# Values estimated by a neural network for known or invented materials

With ML-HSE06 hybrid DFT, we obtain for the (001) surface of Ge2H3KS3 (P21/c) (from the bulk band edges) an ionisation energy of 6.35 eV.

With ML-HSE06 hybrid DFT, we obtain for the Ag3GeO5Sc(021) surface (C2/m) (from the bulk band edges) an ionisation energy of 6.09 eV.

Calculations on the AgInSe3U(001) surface (Cmcm) (from the bulk band edges) with ML-r2SCAN meta-GGA yield an ionisation energy of 4.88 eV.

Calculations on the Mg5O6(110) surface (C2/m) (from the bulk band edges) with ML-HSE06 hybrid DFT yield an ionisation energy of 6.43 eV.

With ML-HSE06 hybrid DFT, we obtain for the chromium oxybromide(001) surface (Pmmn) (from the bulk band edges) an ionisation energy of 6.95 eV.

Calculations on the Al7O44Te16Y(103) surface (Imm2) (from the bulk band edges) with ML-HSE06 hybrid DFT yield an ionisation energy of 7.00 eV.

With ML-r²SCAN+rVV10, we obtain for the (0001) surface of In3Sn8Mo12Se16 (R3) (from the bulk band edges) an ionisation energy of 4.81 eV.

With ML-HSE06 hybrid DFT, we obtain for the ordered Al0.75Ga0.25Sb(101) surface (I-42m) (from the bulk band edges) an ionisation energy of 4.92 eV.

With ML-r2SCAN meta-GGA, we obtain for the Ba3Hf3O17Si4(0001) surface (P31m) (from the bulk band edges) an ionisation energy of 4.97 eV.

With ML-HSE06 hybrid DFT, we obtain for the O5RbTl3(210) surface (Pbcn) (from the bulk band edges) an ionisation energy of 6.27 eV.

Calculations on the cesium molybdate(101) surface (Pnma) (from the bulk band edges) with ML-r2SCAN meta-GGA yield an ionisation energy of 6.38 eV.

Calculations on the lanthanum gallate(001) surface (Pnma) (from the bulk band edges) with ML-HSE06 hybrid DFT yield an ionisation energy of 7.16 eV.